compound  space group  method  bulk modulus K [GPa]
monoclinic Na3Ni2TaO6  #12  ML-r2SCAN+U  120
cubic Sc9Cr5O5  #225  ML-r2SCAN+rVV10  119
BaTeO3  Pban  ML-r2SCAN  40.8
Mg4TiAsN3  R3  ML-PBEsol  99